Estimates, from a fitted model

# ML-estimated bandgap [electron-volts]; ML-estimated high-frequency relative permittivity; ML-estimated bulk modulus B [GPa]; ML-estimated Debye temperature [K]
KCeTe0.6S1.4 is 2.26 4.5 38.3 225
In0.28Ga0.72NO0.05 is 2.41 5.3 171 529
CsPbI₀.₉₂Br₂.₀₈ is 2.20 4.5 14.1 115
In₂Rb₂P₂S₉ is 3.00 4.5 20.4 205
PrRb₃P₂O₈ is 6.93 2.7 51 330
Eu₀.₁Ba₁.₉HgS₅ is 2.14 5.3 37.9 191
InFeS is 0.62 13 61 269
Bi₂FeClO₄ is 1.86 5.8 68 251
B₂₂H₉.₆Au₂.₄Se₂ is 2.47 5.4 38.5 352
Mg₂Zn₀.₂₃Be₀.₇₇Sb₂ is 0.78 12 45.9 257
AgSnPSe4 is 1.68 9 27.6 163
KLa0.94Bi0.06P4O12 is 6.94 2.7 55 409
Mn₀.₇Sn₀.₃Se is 1.39 10 42.3 215
Cs₀.₉₅K₀.₀₅Cl is 8.05 2.6 17.9 168
SmBaCsS₃ is 3.43 4.5 38.7 220
EuCa₀.₆Cu₂.₄Fe₄O₁₂ (Im3̄) is 0.44 10 193 552
Sr3MgV2O9 is 2.96 4.1 114 490
Nb₂Ga₂Ba₅O₁₅ (P3̄m1) is 3.65 4.5 147 426
Cu₁.₉Ni₀.₁O is 2.39 6.8 115 194
KBi₂Se₄ is 0.70 12 26.3 149
Ag₃ZrS₄ is 1.76 7.2 54 195
PdK₂S₁₀ is 1.81 5.2 17.1 211
Al₃CdS₁₃SbTb₄ is 2.38 6.1 63 289
Cu2GeSe1.7S1.3 is 1.25 10 71 271
KZn₄As₀.₀₃P₂.₉₇ is 1.39 9 46.2 301
CaZrO₀.₁₇S₂.₈₃ is 2.21 7.3 77 354
Re₃CaCl₁₄ is 1.83 3.9 14.1 152
SiGeSe₃ is 1.92 7.5 21.8 184
Cs₂AgBiI₁.₈₄Cl₄.₁₆ is 2.43 4.5 24.0 142
Cu₀.₃₂Bi₁.₈₄Sb₀.₁₆Se₃ is 0.67 17 41.2 162
Cs₀.₈₅Rb₀.₁₅NbWO₆ is 3.43 4.2 84 326
Sr₂P₂Ru₃O₁₅ is 1.14 4.8 69 363